Rough figures, taken from calculations and perturbed at random

approximate HSE06 predicts that Hf substituting Zr and migrating via a Zr vacancy in the -4 charge state in ZrO2 (P21/c) (monoclinic) has a migration energy (along [0 0 1]) of 2.83 eV.
approximate HSE06 gives a single O atom replacing N paired with a single Mg atom replacing Al at nearest-neighbour distance in wurtzite AlN a charge-neutral pair binding energy of 5.86 eV.
approximate HSE06 gives a complex of interstitial O and interstitial O in 4H-SiC (remark: O_i–O_i(+2) can rearrange into a lower defect) a ε(+2/0) − E_V of 0.6 eV.
approximate HSE06 gives La on Hf's site next to a vacancy of O in polar orthorhombic HfO2 a neutral complex dissociation energy of 4.19 eV.